Estimated by a model fitted to DFT

crystal, symmetry, case, method, remark, result
zinc-blende ZnSe, F-43m, I on Se's site next to a vacancy of Se, ML-predicted HSE06, -, binding energy (energy released on pairing) for neutral defects 0.28 eV
rutile TiO2, P42/mnm, Ba on Ti's site next to Mg on Ti's site, estimated HSE06, shallow levels aren't counted, (−2/−4) thermodynamic transition level above the valence band edge 1.28 eV
HfO2, Pca21, Zr on Hf's site next to interstitial Co, ML-predicted HSE06, shallow levels aren't counted, (+2/+1) thermodynamic transition level above the valence band edge 2.81 eV
tungstenite (S2W), P63/mmc, Hf–Nb complex (HfW–NbW), estimated HSE06, -, binding energy (energy released on pairing) for (Hf_W–Nb_W) (q = -1) formed from Hf_W (q = 0) + Nb_W (q = -1) -0.05 eV
GaInO4Zn, P2/m, "As–Sn complex (AsZn–SnIn), modeled as an ordered alloy", ML-predicted HSE06, -, "binding energy (energy released on pairing) for n-type limit, EF = Ec -0.3 eV"
MoS2, P63/mmc, "Nb hopping between interstitial positions, bulk 2H, neutral charge state", surrogate HSE06, -, migration barrier 1.58 eV
wurtzite BeO, P63mc, C–N complex (CO–NO), estimated HSE06, shallow levels aren't counted, (+3/+2) thermodynamic transition level above the valence band edge 1.79 eV
zinc-blende GaSb, F-43m, In on Ga's site next to interstitial Cu, estimated HSE06, -, binding energy (energy released on pairing) for (In_Ga–Cu_i) (q = +1) formed from In_Ga (q = 0) + Cu_i (q = +1) 0.04 eV
Si, -, substitutional Bi atom complexed with vanadium at an interstitial site, surrogate HSE06, shallow levels aren't counted, (+1/0) thermodynamic transition level above the valence band edge 0.81 eV
MgO, -, Na–Nb complex (NaMg–NbMg), estimated HSE06, shallow levels aren't counted, (0/−1) thermodynamic transition level below the conduction band edge 0.76 eV
α-OSn, -, Ag–vacancy complex (AgSn–VSn), ML-HSE06, -, binding energy (energy released on pairing) for neutral defects 1.07 eV
C, Fd-3m, Cu on C's site next to Ge on C's site, ML-estimated HSE06, -, "binding energy (energy released on pairing) for p-type limit, EF = Ev 1.85 eV"
monoclinic O2Zr, P21/c, Ga–Li complex (GaZr–LiZr), ML-HSE06, -, binding energy (energy released on pairing) for (Ga_Zr–Li_Zr) (q = 0) formed from Ga_Zr (q = 0) + Li_Zr (q = 0) 1.24 eV
3C-CSi, -, O–F complex (O_C–F_i), ML-predicted HSE06, -, binding energy (energy released on pairing) for (O_C–F_i) (q = +1) formed from O_C (q = +2) + F_i (q = -1) 2.79 eV
hexagonal La2O3, P-3m1, Mn–vacancy complex (MnLa–VLa), ML-estimated HSE06, shallow levels aren't counted, (−3/−4) thermodynamic transition level above the valence band edge 2.99 eV
OZn, -, Ag–F complex (Ag_Zn–F_i), surrogate HSE06, shallow levels aren't counted, (−1/−2) thermodynamic transition level above the valence band edge 1.89 eV
HfO4Zr, Pc, "Al–Li complex (AlHf–LiHf), modeled as an ordered alloy", surrogate HSE06, -, binding energy (energy released on pairing) for EF = Ev + Eg/2 -0.04 eV
cuprite (Cu2O), -, Na–P complex (NaCu–PO), ML-HSE06, -, binding energy (energy released on pairing) for neutral defects -0.05 eV
bixbyite In2O3, Ia-3, In–vacancy complex (InO–VIn), ML-estimated HSE06, shallow levels aren't counted, (+5/+4) thermodynamic transition level above the valence band edge 0.32 eV
CaF2, Fm-3m, C on F's site next to interstitial O, ML-predicted HSE06, shallow levels aren't counted, (+5/+4) thermodynamic transition level above the valence band edge 1.69 eV
beta-N4Si3, P63/m, Si-on-N antisite defect complexed with vanadium at an interstitial site, ML-estimated HSE06, -, binding energy (energy released on pairing) for neutral defects 3.08 eV
α-Al2O3, R-3c, C on O's site next to interstitial Fe, estimated HSE06, shallow levels aren't counted, (−1/−2) thermodynamic transition level above the valence band edge 6.23 eV
SZn, F-43m, "Mo hopping between interstitial positions, zinc-blende, neutral charge state", estimated r²SCAN, -, migration barrier 1.04 eV
AlN, -, Re–Mn complex (Re_Al–Mn_i), ML-estimated HSE06, shallow levels aren't counted, (+5/+4) thermodynamic transition level below the conduction band edge 5.56 eV